Compound, Theory, Remark, Result
PbTiO3/K0.5Ag0.5Ta0.25Nb0.75O3 on LaAl0.25Y0.75O3(001), an ML model of a dielectric-dependent hybrid + SOC, this method failed a lab check, valence-band edge of PbTiO3 above that of K0.5Ag0.5Ta0.25Nb0.75O3 0.62 eV
Pb0.5Ca0.5TiO3/KTaO3 on LaAl0.75Y0.25O3(001), an ML model of a dielectric-dependent hybrid + SOC, this method failed a lab check, valence-band edge of Ca0.5Pb0.5TiO3 above that of KTaO3 1.61 eV